MgRu5Ga6 (Immm) | ML-r²SCAN | shear modulus: 92 GPa
Rb2TiP2O8 (P-3) | ML-PBE0 | optical dielectric constant: 2.64
Mg3CaSiN4 (I41/a), aluminum substituting for magnesium (Al_Mg) | ML-r²SCAN with HSE06 band edges (remark: further charges may be stable) | acceptor level (0/−1) above E_v: 3.68 eV
TaSc2C3 (P-3m1), (01-12) face | an ML model of the study of adsorption in HSE06+D4 (starting from r²SCAN+U's structures) | E_ads of NH3 (HSE06+D4): -1.30 eV
MgAl2Te4 bilayer | ML-r²SCAN+rVV10 (remark: this method failed a lab check) | ideal work of separation: 0.226 J/m^2
amorphous Ge77Zr17Mo6 oxide | ML-r²SCAN (remark: a learned potential made the glass) | static relative permittivity: 7.6
Pd(111) on MgTiO3(0001) (ilmenite structure) | ML-r²SCAN+rVV10 (remark: this method failed a lab check) | work of separation W_sep: 0.97 J/m^2
V3Ti3C (I41/amd) | ML-r²SCAN, quasi-harmonic to first order | r2SCAN-calculated average linear thermal expansivity at T = 300 K: 6.6 ppm/K
magnesium telluride (10-10) [P63mc]/NaMgAs (001) [P4/nmm] heterojunction | ML-r²SCAN+rVV10 with HSE06 band edges | VBM of the film relative to the substrate: -0.91 eV
β-Al1.25In0.5Ga0.25O3/β-Ga0.75Al1.25O3 heterojunction on β-Al1.25Ga0.75O3(−201) | an ML model of a dielectric-dependent hybrid + SOC (remark: this method failed a lab check) | VBM of the first layer relative to the second layer: 0.50 eV
SiCaPTiOx glass (Si:Ca:P:Ti = 66:25:6:3) | ML-r²SCAN+rVV10 (remark: a learned potential made the glass) | Young modulus: 64 GPa
Ag3Ba5 (I4/mcm) | ML-r²SCAN | E_f: -0.19 eV per atom
lanthanum aluminate (11−20)/iron (110) interface | ML-r²SCAN+rVV10 (remark: this method failed a lab check) | work of separation W_sep: 1.74 J/m^2
Sb4As2Se3 (P-3m1) | ML-r²SCAN+D4 | estimated band-gap energy: 0.00 eV
AlNaCaOx glass (Al:Na:Ca = 63:22:15) | ML-r²SCAN+rVV10 (remark: a learned potential made the glass) | Young modulus: 92 GPa
single-layer tin diselenide/titanium (10-11) | ML-r²SCAN+rVV10 | energy per unit area to separate the interface into unrelaxed slabs: 7.44 J/m^2
AlN (P6cc), (11-20) face | ML-r²SCAN | surface energy: 2.45 J/m^2
Al3AgTl2Ge3O12 (Cc) | ML-r²SCAN | optical dielectric constant calculated with r2SCAN: 3.08
PtFeLa2O6 (P21/c) | ML-r²SCAN+U (remark: without LO-TO splitting) | maximum zone-center phonon frequency (no LO-TO splitting): 613 cm^-1
Mg3S4Sb2 (P-1) | ML-GGA-PBEsol | estimated band-gap energy: 0.08 eV
As–Te–Se glass (5 at.% As, 15 at.% Te and 80 at.% Se) | ML-r²SCAN+rVV10 (remark: a learned potential made the glass) | formation energy per atom: 0.10 eV per atom
Rh6UGe6 (Immm) | ML-r²SCAN | E_f: -0.57 eV per atom
ZnI2·H2O (Pna21) | ML-r²SCAN+U+rVV10 and HSE06 | optical dielectric constant: 3.43
La2O4 (C2/m) | ML-r²SCANh | low-frequency dielectric constant: 14.5